Surrogate-model predictions for materials that may not exist (not simulated directly)

* Y2GaN3 (C2/c), Ga on N's site: ML-DD-RSH-CAM (remark: further charges may be stable) ε(0/−1) − Ev 2.19 eV
* CeAs4S12 (I41/a, tetragonal), (110) surface, from the bulk band edges: ML-HSE06 VBM depth below vacuum 6.88 eV
* amorphous Si19Ga7S74: ML-HSE06 (remark: a learned potential made the glass) estimated bandgap without tail states 3.19 eV
* Ta12Mg13Ca4 (I-43m, cubic): ML-r2SCAN estimated energy gap 0.00 eV
* In2As3S7 (P21/m, monoclinic): ML-r2SCAN ε_elec from r2SCAN 8.6
* MoHoCa2O6 (P21/c, monoclinic): ML-HSE06 electronic dielectric constant 4.45
* RaSb2O4 (C2/m, monoclinic), (001) surface, from the bulk band edges: ML-HSE06 VBM depth below vacuum 5.46 eV
* CuGa2/GaSb(001): ML-r²SCAN with HSE06 band edges (remark: this method failed a lab check) Schottky barrier height for electrons 0.45 eV
* LaSiF7 (P21/c, monoclinic): ML-r2SCAN static dielectric constant κ 6.8
* Cs2Cu2ThS4 (C2/m), (110) surface: ML-r2SCAN surface energy 0.36 J m-2
* Mn2Fe2GeAs (Pmma): ML-r2SCAN bulk modulus B0 103 GPa
* cubic MgAg(100)/cubic Mg2Ge(111): ML-r²SCAN+rVV10 (remark: this method failed a lab check) ideal work of separation (W_sep) 1.21 J m-2
* NiMgH2 (P4/mmm, tetragonal), (203) surface: ML-r2SCAN WF 3.75 eV
* tetragonal HfSiS(001)/body-centered tetragonal In(110): ML-r²SCAN+rVV10 (remark: this method failed a lab check) ideal work of separation (W_sep) 0.51 J m-2
* Rh2TlSe3 (P-3m1, trigonal), neutral Vac_Se center, Se-rich limit: ML-r2SCAN formation energy E_f 2.67 eV
* In0.375Ga0.625As0.8125Sb0.1875–Ge heterointerface, coherently strained to (001)-oriented InP: ML-HSE06 with spin–orbit coupling (remark: this method failed a lab check) valence band offset Ev(first layer) − Ev(second layer) -0.42 eV
* bilayer Cu3Te2O6I2: ML-r²SCAN+rVV10 (remark: this method failed a lab check) work of adhesion (Wad) 0.266 J m-2
* amorphous H32B22C26N20 at 2.721 g/cm³: ML-r²SCAN+rVV10 (remark: a learned potential made the glass) energy of formation -0.07 eV per atom
* PdGeO4 (P2/m): ML-r²SCAN, quasi-harmonic to first order αV/3 at 300 K (r2SCAN) 6.0 ppm/K
* Ba2Zr3O8 (C2/m), (201) surface, from the bulk band edges: ML-r2SCAN VBM depth below vacuum 5.84 eV
* ordered Hg0.5Zn0.5O (C2/c, monoclinic): ML-r2SCAN lattice contribution to the thermal conductivity at 300 K (directional average, single isotope per element, r2SCAN + BTE) 6.1 W/m-K
* Pm-3m VIr3(110) on R-3m Al4C3(0001), fit 2: ML-r²SCAN+rVV10 with HSE06 band edges (remark: this method failed a lab check) Schottky barrier height for electrons 0.83 eV
* amorphous Nb0.5La0.34Ti0.16O2.08: ML-r²SCAN+rVV10 (remark: a learned potential made the glass) energy of formation -3.28 eV per atom
* Cr2AcKO8 (P-3m1, trigonal): ML-r2SCAN CBM effective mass 3.3 mₑ